Estimates, from a fitted model

For each compound: ML-estimated Poisson's ratio σ; ML-estimated characteristic Debye temperature [K]; ML-estimated shear modulus [GPa]; ML-estimated formation enthalpy [eV/atom]
intermetallic Gd0.95Sc0.05 is 0.25, 180, 22.2, -0.08
Nb3Ti2C2S3 is 0.25, 440, 77, -1.17
rubidium bismuth bromide (Rb2BiBr5) is 0.28, 130, 6.8, -1.38
intermetallic Al5Pt is 0.26, 410, 62, -0.47
Co2SiC is 0.29, 580, 110, -0.25
intermetallic LaAl0.2Ni4.8 is 0.31, 370, 60, -0.28
intermetallic ZrMg is 0.29, 320, 31.6, -0.04
zinc arsenide (Zn6As) is 0.30, 260, 28.8, -0.04
Y0.05Mg2.95Sb2 is 0.33, 230, 15.8, -0.50
Ca0.3Sr0.7Mg2 is 0.23, 300, 17.8, -0.10
CaOs is 0.30, 230, 38.1, 0.06
barium silicide (BaSi3) is 0.26, 340, 29.5, -0.35
CdDy3Te3As4 is 0.27, 220, 30.3, -1.08
Ni2Mn is 0.29, 430, 78, -0.13
Al0.8Pd6.32B0.792Si0.088 [Pm-3m] is 0.35, 290, 55, -0.43
V5Nb is 0.39, 340, 40.2, -0.05
dysprosium strontium iron oxide (Dy2SrFe2O7) [I4/mmm, #139] is 0.29, 450, 76, -2.93
cobalt(II) hexafluoroarsenate is 0.28, 230, 10.7, -2.22
Re2Tb2Si2N is 0.26, 340, 89, -0.86
La2Se7Pb2 is 0.29, 190, 25.6, -1.25
PtLaBO is 0.33, 300, 55, -1.97